These calculated values have been blurred a little, so none is exact.

Method: approximate r2SCAN+rVV10 with HSE06 band edges; property: valence band lineup (BiBrTe measured from PbI2); structure: a PbI2/BiBrTe heterobilayer (remark: this method failed a lab check: barrier for holes); value: 0.64 eV.
In this work, the valence band lineup (MgAl2S4 measured from SnSe2) for a SnSe2/MgAl2S4 heterobilayer (remark: this method failed a lab check: barrier for holes) at the approximate r2SCAN+rVV10 with HSE06 band edges level is 0.84 eV.
The approximate r2SCAN+rVV10 with HSE06 band edges value of the valence band lineup (Bi2Se3 measured from MoSeS) for a MoSeS/Bi2Se3 heterobilayer (remark: this method failed a lab check: barrier for holes) is about -0.26 eV.
Using approximate r2SCAN+rVV10 with HSE06 band edges, we find that the valence band lineup (MoSe2 measured from MgAl2S4) for MgAl2S4 on MoSe2 (remark: this method failed a lab check: barrier for holes) is 0.73 eV.
Evaluating the valence band lineup (phosphorene measured from LaOBr) for a LaOBr/phosphorene heterobilayer (remark: this method failed a lab check: barrier for holes) with approximate r2SCAN+rVV10 with HSE06 band edges gives 1.8 eV.
Approximate r2SCAN+rVV10 with HSE06 band edges puts the valence band lineup (Mo0.75W0.25Se2 measured from CdBr2) for a CdBr2/Mo0.75W0.25Se2 heterobilayer (remark: this method failed a lab check: barrier for holes) at 1.74 eV.
Question: For a PbI2/ZrNI heterobilayer (remark: this method failed a lab check: barrier for holes), what is the valence band lineup (ZrNI measured from PbI2) in approximate r2SCAN+rVV10 with HSE06 band edges? Answer: about 1.37 eV.
The approximate r2SCAN+rVV10 with HSE06 band edges value of the valence band lineup (WS2 measured from HfSSe) for a HfSSe/WS2 heterobilayer (remark: this method failed a lab check: barrier for holes) is about 0.01 eV.
Note on Sb2Te3 on GeI2 (remark: this method failed a lab check: barrier for holes): valence band lineup (GeI2 measured from Sb2Te3) with approximate r2SCAN+rVV10 with HSE06 band edges is about -1.17 eV.
